Surrogate-model predictions

Within ML-predicted DFT (r2SCAN), vanadium migration by the interstitial mechanism in LaAlO3 (R-3c) (rhombohedral, charge +2) is found to have a migration barrier of 2.32 eV.